formula, space group, theory, bulk modulus B [GPa]
Hf4Zr5Be6In4Sn4Au, R3m, ML-DFT (r2SCAN), 112
TiTaBiO6, "P-1, triclinic", ML-DFT (r2SCAN), 129
Sc3Co8Al, "P3m1, trigonal", ML-DFT (r2SCAN), 144
ScCu4Pt, "F-43m, cubic", ML-DFT-LDA, 186
Rh5SnP, "P4/mmm, tetragonal", ML-DFT (r2SCAN), 224
Y2Cr4Zn3C3, "P2/c, monoclinic", ML-DFT (r2SCAN), 115
Zr2ZnGa3, Cm, ML-DFT (r2SCAN), 119
PdPt2P4, "C2/m, monoclinic", ML-DFT (r2SCAN), 164
Ga2Al3PoI9, "R-3, rhombohedral", ML-DFT (r2SCAN), 8.0
Na2Co3NbO8, R-3m, ML-r2SCAN+rVV10, 154
PdCu3Zn6, "P2_1/m, monoclinic", ML-DFT (r2SCAN), 130
Sb2AlCrO6, "R3c, rhombohedral", ML-r2SCAN+U, 110
Ca6Co5O15, "C2, monoclinic", ML-r2SCAN+U, 132
Ti2Ta4FeCo11, P3m1, ML-DFT (r2SCAN), 207
Ra3Nb2S7, "I4/mmm, tetragonal", ML-r2SCAN+rVV10, 71
Sr3Ni6Si2P4, "Immm, orthorhombic", ML-DFT (r2SCAN), 90
BaHf(GdO3)2, "R-3c, rhombohedral", ML-r2SCAN+rVV10, 132
TmPdGa, "Pnma, orthorhombic", ML-r2SCAN+rVV10, 115
ThSiC2, "I-42d, tetragonal", ML-DFT (r2SCAN), 170
LaMg5Zn2, "Immm, orthorhombic", ML-DFT (r2SCAN), 46.0
ThFeN, "P4_2/mmc, tetragonal", ML-DFT (PBEsol), 168
ScBN, "P6_3/mmc, hexagonal", ML-DFT (r2SCAN), 237
Sn3Al2O9, "P-1, triclinic", ML-r2SCAN+U, 203
Zn7Ga6, "R32, rhombohedral", ML-DFT (r2SCAN), 71